Estimates from a network trained on simulations for materials that may not exist (not first-principles results):

GaH₂P₃O₁₀ (C2/m) by ML-DFT-r2SCAN => electron effective mass me* along the c direction 0.56 m₀
Y₂RbAuS₄ (P6̄m2) by ML-r²SCAN+rVV10 => electron effective mass me* along the c direction 0.83 m₀
CaGeO₄H₂ (I4̄2d) by ML-DFT-r2SCAN => electron effective mass me* along the c direction 0.47 m₀
GeV₃O₆ (R3̄) by ML-r²SCAN+U => electron effective mass me* along the c direction 6.7 m₀
Mg2Zn3Se5 (I-4m2) by ML-r²SCAN+rVV10 => electron effective mass me* along the c direction 0.181 m₀
C₂₄H₃₂N₈O₆S₂ (P1̄) by ML-r²SCAN+rVV10 => electron effective mass me* along the c direction 5.9 m₀
Cs₂MnS₂ (Ibam) by ML-r²SCAN+rVV10 => electron effective mass me* along the c direction 0.46 m₀
BaLaCuTeS₂ (P1̄) by ML-r²SCAN+rVV10 => electron effective mass me* along the c direction 0.92 m₀